crystal  space group  functional  Young's modulus [GPa]
In3As2P  P3m1, No. 156  ML-DFT (r2SCAN)  80